Learned estimates of DFT results for real and hypothetical materials (not calculations):

| Crystal | Space group | System | Method | Remark | Result |
|---|---|---|---|---|---|
| AlAs(001)–Y₃Si₅ interface | - | - | ML-r2SCAN | - | interface energy per unit area 0.12 J m⁻² |
| melt-quenched amorphous Y₀.₆₁Sc₀.₂₉Si₀.₁O₁.₅₅ | - | - | ML-HSE06 | a learned potential made the glass | estimated band gap including tail states 5.09 eV |
| Hf₄Zr₂BP₂ | P6̄2m, No. 189 | - | ML-r2SCAN+rVV10 | - | shear modulus μ 100 GPa |
| Fe₂OF₄ | C2/m, No. 12 | - | ML-r2SCAN+U+rVV10 | - | enthalpy of formation -2.33 eV/atom |
| amorphous Ge26Si16Se58 | - | - | ML-HSE06 | a learned potential made the glass | estimated gap without tail states 2.31 eV |
| K₂SnS₆O₂₁ | P3̄, No. 147 | V_Sn center | ML-HSE06 | further charges may be stable | (+/0) charge transition level above the VBM 1.20 eV |
| MnSe | R3̄m, No. 166 | neutral V_Se center, in the selenium-rich limit | ML-r2SCAN+D4 | - | energy of formation 3.68 eV |
| MgTe₂(100) (Pa3̄)/AgAlS₂(101) (I4̄2d) interface | - | - | ML-r2SCAN+rVV10 | this method failed a lab check | W_sep 0.58 J m⁻² |